Machine-learning estimates for materials that may not exist (not calculations)

GaAs/In0.3125Al0.5625Ga0.125Sb on InP(001) | ML-HSE06+SOC | predicted band gap Eg of GaAs 0.62 eV
tetragonal Ca2Cu6P5 (I4/mmm) | ML-DFT (r2SCAN) | interband part of Im ε(ω) at a photon energy of 0.5 eV 12.2
orthorhombic CaZr2TeO8 (Cmmm), Dy substitutional on Ca, in the growth that favours it most | ML-r²SCAN with HSE06 band edges (remark: further charges may be stable) | defect formation energy at the valence band maximum (q = -1) 4.41 eV
orthorhombic Sc2CrAlC (Pmmm) | ML-DFT (r2SCAN) | real part ε1 of the complex permittivity for 633 nm light 6.3
triclinic Ir3SePo3Br4 (P1) | ML-r²SCAN+U+rVV10 shifted to the HSE06 gap | index of refraction at 589 nm 3.93
orthorhombic Ti3GeO8 (C222), Al substitutional on Ti | ML-hybrid DFT (HSE06) (remark: further charges may be stable) | donor ionization energy (+/0) 3.47 eV
monoclinic SnMo2O8 (C2/m), at 300 K | ML-r²SCAN+rVV10 | lattice thermal conductivity 4.5 W/m·K
orthorhombic Ti2Fe3SiBi3Pb3O18 (Pmm2) | ML-r²SCAN+U | ∂Eg/∂p -17 meV/GPa
tetragonal Nb2Ni2Zn (P4/mbm) | ML-DFT (r2SCAN) | predicted Eg^SOC 0.00 eV
monoclinic Sr8NiPtBi2 (P2/m) | ML-DFT (r2SCAN) | maximum plasma energy ħω_p 1.42 eV
orthorhombic K2Bi(ClO3)5 (Aem2) | ML-r²SCANh | predicted Eg (direct) 5.45 eV
tetragonal La2Rh3AuGa4 (P-4m2) | ML-DFT (r2SCAN) | interband part of Im ε(ω) at a photon energy of 5 eV 6.46